Estimated by a model fitted to DFT

formula  functional  remark  work of interfacial separation [J/m²]
Fm-3m Cu(111) on F-43m GaP(110)  ML-estimated r²SCAN+rVV10  this method failed a lab check: work of separation  1.8